According to ML-r2SCAN, Rh$_{6}$In$_{3}$Sn$_{2}$B$_{2}$ in P3m1, No. 156 has a predicted band gap of 0.00 eV.
According to ML-r2SCAN, the (100) BaTiO$_{3}$ surface in P2$_{1}$2$_{1}$2$_{1}$, No. 19 (from the bulk band edges) has an ionization energy of 5.77 eV.
At the ML-r2SCAN level, Ta$_{5}$Nb$_{3}$ in P4/mmm, No. 123 shows a plasma frequency of 7.94 eV.
At the ML-HSE06 with spin–orbit coupling level, SiGe (Ge fraction 0.9375)/SiGe (Ge fraction 0.21875), (110) orientation, at the in-plane lattice constant of Si$_{0.28125}$Ge$_{0.71875}$ (remark: this method failed a lab check) shows a hole barrier from the first layer into the second of 0.53 eV.
At the ML-r2SCAN level, a single cobalt impurity atom in Mo in P6$_{3}$/mmc, No. 194 shows a heat of solution from its element of 0.71 eV.
At the ML-r²SCAN+rVV10 level, monoclinic In2UBr4F2 in C2/m shows a formation energy of -1.88 eV per atom.
According to ML-HSE06, the point defect $\mathrm{Mg_{Sc}}$ in Ni$_{2}$Sc$_{2}$O$_{7}$ in Fd$\bar{3}$m, No. 227 (remark: further charges may be stable) has a transition level above valence band (0/-1) of 0.42 eV.
At the ML-r²SCAN+U level, trigonal TiFe6SbRuO13 in P3m1 (remark: without LO-TO splitting) shows a highest zone-center phonon of 729 cm⁻¹.